None of the values below was calculated or measured; each is a machine-learned estimate of what the named method would yield. Some random noise has been added.

Method: estimated HSE06; property: binding energy (separated minus paired, all defects neutral); structure: one B atom in place of a host Hf atom and a vacancy left by a missing O atom on neighbouring sites in hafnon, HfSiO4; value: 5.0 eV.
Estimated HSE06 predicts the defect-defect binding energy for the first-neighbour pair formed by a single Nb interstitial and substitutional Bi on the C site in 3C-SiC (remark: all defects neutral) to be 0.15 eV.
Estimated HSE06 puts the neutral-state binding energy for Ga2O3 containing substitutional Si on the Ga site and Li at an interstitial site as nearest neighbours at about -0.1 eV.
The value we adopt for the estimated HSE06 binding energy (drop in energy from two distant neutral defects to one neutral pair) of the B interstitial in the first coordination shell of the Hf interstitial in hafnon, HfSiO4 is 1.1 eV.
Estimated HSE06 puts the pair binding energy (energy of the isolated neutral defects minus that of the neutral pair) for Al2O3 (C2/m) with the Hf_i defect sitting right next to the C interstitial at 5.2 eV.
Next is the V_O defect immediately neighbouring Ru occupying one Ge site in GeO2 (P42/mnm) (remark: all defects neutral), where estimated HSE06 puts the pairwise binding energy at about 1.5 eV.
The short answer is that the estimated HSE06 neutral-state binding energy for one Cu atom adsorbed on the sheet as a nearest neighbour of the Li-on-W substitution in monolayer WS2 is 2.5 eV.
The predicted defect-pair binding energy (all species neutral, positive for attraction) for the nearest-neighbour pair of Sb substituting for Se and the Fe_W substitutional defect in monolayer WSe2, using estimated HSE06, is 0.98 eV.
Based on estimated HSE06, the neutral-state binding energy for the Nb interstitial next to substitutional As on the C site in SiC (P63mc) is estimated at 1.1 eV.
As for a pair of adjacent defects in zinc-blende AlAs comprising substitutional Cr on the Al site and an extra Zn atom between lattice sites, the defect-pair binding energy (all species neutral, positive for attraction) with estimated HSE06 comes out at 1.12 eV.
For a single Y atom replacing Sc immediately neighbouring the W-on-Sc substitution in bixbyite Sc2O3, the estimated HSE06 binding energy (drop in energy from two distant neutral defects to one neutral pair) is 0.97 eV.
Entry for a single S interstitial and a single Cl atom replacing P in adjacent positions in the GaP lattice: estimated HSE06 pair dissociation energy (energy needed to split the neutral pair into isolated neutral defects) = 2.12 eV.
